# Predictions of a model fitted to DFT for possibly hypothetical materials (not first-principles results)

crystal & space group & system & functional & remark & result \\
\hline
1L-WSSe (S side down) on a PtTe electrode & - & - & ML-r2SCAN+rVV10 & - & unrelaxed work of separation 0.33 J/m² \\
MgWSiN$_4$ & P1 & temperature: 300 K & ML-DFT (r2SCAN) & - & isotopically pure lattice thermal conductivity 23.9 W/(m K) \\
1L-PtTe$_2$ on a Cr(100) electrode & - & - & ML-r2SCAN+rVV10 with HSE06 band edges & this method failed a lab check & electron barrier 1.18 eV \\
NaMgAs & P4/nmm & - & ML-DFT (r2SCAN) & - & mean lattice thermal conductivity with one isotope of each element at 300 K by the Boltzmann equation in r2SCAN 2.53 W/(m K) \\
Pd(AsF$_6$)$_2$(001) slab & P-1 & from the bulk band edges & ML-r2SCAN+rVV10 & - & ionization energy 10.17 eV \\
Rb7TaI7Br4 & P31c & - & ML-r2SCAN+rVV10 & - & estimated band gap 0.68 eV \\
NaSmSe$_2$ & R-3m & N-on-Se substitution & ML-r2SCAN+rVV10 with HSE06 band edges & further charges may be stable; 4f levels left out & transition level above valence band (0/-1) 0.39 eV \\
Zr3Si2 on InGaP2(001) & - & - & ML-r2SCAN with HSE06 band edges & this method failed a lab check & electron barrier 0.78 eV \\
Sn3O5Te & P2/m & - & ML-DFT (r2SCAN) & - & estimated band gap 0.00 eV \\
YIn$_3$(BO$_3$)$_4$ & P1 & C-on-B substitution, under the most favorable growth conditions for the defect & ML-r2SCAN with HSE06 band edges & further charges may be stable & formation energy with Fermi level in mid gap 0.66 eV \\
Li$_2$CsOsCl$_8$ & P-1 & - & ML-r2SCAN+rVV10 & - & hole mass 4.9 m_e \\
Ti$_5$Si$_4$(001) on top of Cr$_2$O$_3$(10-11) & - & - & ML-r2SCAN+rVV10 with HSE06 band edges & this method failed a lab check & electron barrier 1.66 eV \\